HfTa2TiFe2O12 [P-43m] / ML-r2SCAN / shear modulus: 88 GPa
Si3B4 [Pm], Ni on Si's site, in the growth that favours it most / ML-r2SCAN with HSE06 band edges (remark: further charges may be stable) / E_form (EF at midgap): 2.38 eV
ZrH on 6H-SiC(000-1) / ML-r2SCAN with HSE06 band edges (remark: this method failed a lab check) / n-type Schottky barrier: 1.26 eV
amorphous Y70Ti30 oxynitride with 46% N / ML-r2SCAN+rVV10 (remark: a learned potential made the glass) / formation energy: -2.76 eV/atom
cubic Fe (100)/cubic Cu (100) / ML-r2SCAN+rVV10 (remark: this method failed a lab check) / ideal work of separation (W_sep): 3.25 J/m2
CdCaLi2Sb2 [#26], neutral cadmium vacancy (VCd), cadmium chemical potential at its upper limit / ML-r2SCAN+rVV10 / formation energy E_f: 1.30 eV
LiNaKP [#160] / ML-r2SCAN / compression modulus: 20.8 GPa
SrNdGaO4 [Cmcm], (111) surface / ML-r2SCAN (remark: 4f levels left out) / ionization energy: 4.96 eV
Sc2Ru5GeSi2 [R-3m] / ML-r2SCAN / heat of formation: -0.71 eV/atom
K4NdTb3Te8 [R-3m], Tb and Nd on each other's sites, charge: 0 / ML-r2SCAN+rVV10 / ΔE for site exchange of a nearby atom pair: -0.08 eV
Re2CoYCs4N8 [#11] / ML-r2SCAN / hole eff. mass: 6.5 m₀
monolayer PtTe2 on RhTe2 / ML-r2SCAN+rVV10 / Wad (unrelaxed): 0.53 J/m2
Li2RuH2P2O6Cl [#164] / ML-r2SCAN / ε∞: 3.04
CuAsSe [Pnma], neutral Se vacancy, Se-rich / ML-r2SCAN / formation energy E_f: 1.79 eV
Bi4S3 [#166] / ML-r2SCAN / heat of formation: -0.27 eV/atom
P3O7 [#9], oxygen vacancy (VO) / ML-HSE06 (remark: further charges may be stable) / E(0/1+) - E_VBM: 1.55 eV